Fr3Cs2Mg2PaGeTe9 (C2/m, No. 12) | ML-r2SCAN+rVV10 | estimated minimum vertical band gap in the presence of SOC: 0.94 eV
RbCoIO6 (P312) | ML-r2SCAN shifted to the HSE06 gap | ordinary refractive index at 589 nm: 2.13
La4BeHg (Pna21) | ML-DFT (r2SCAN) | Young's modulus E: 41.5 GPa
RuAl(110)/Sr-terminated SrZrO3(010) stack | ML-r2SCAN+rVV10 | metal–substrate distance: 2.40 angstrom